# Values estimated by a neural network

Calculations on trigonal Ba2CaSc17In6 (P3m1) with ML-r2SCAN yield a lowest plasma frequency ωp of 0.9 eV.
Calculations on orthorhombic Nb9TlIn2Rh12 (Pmma) with ML-r2SCAN yield a lowest plasma frequency ωp of 1.9 eV.
With ML-r2SCAN, we obtain for tetragonal BaSr4Ca3 (P4/nmm) a lowest plasma frequency ωp of 2.0 eV.
Calculations on Y2Pt2Sn (P42/mnm) with ML-r2SCAN yield a lowest plasma frequency ωp of 3.4 eV.
Calculations on YFeGa (C2/m) with ML-r2SCAN yield a lowest plasma frequency ωp of 2.2 eV.
Calculations on orthorhombic ScMn2GeC (Cmcm) with ML-r2SCAN yield a lowest plasma frequency ωp of 1.9 eV.
With ML-r2SCAN, we obtain for Zr2ScAl2 (C2/m) a lowest plasma frequency ωp of 2.0 eV.
With ML-r2SCAN, we obtain for monoclinic TcAgSbO6 (C2/m) a lowest plasma frequency ωp of 0.4 eV.
Calculations on AlMg5Pt6 (Cmmm) with ML-r2SCAN yield a lowest plasma frequency ωp of 5.7 eV.
With ML-r2SCAN+rVV10, we obtain for monoclinic rhodium ditelluride (C2) a lowest plasma frequency ωp of 1.9 eV.
With ML-r2SCAN+rVV10, we obtain for monoclinic BaAg2Bi2 (P21/m) a lowest plasma frequency ωp of 1.6 eV.
With ML-r2SCAN, we obtain for orthorhombic La2AsN (Pmmn) a lowest plasma frequency ωp of 0.3 eV.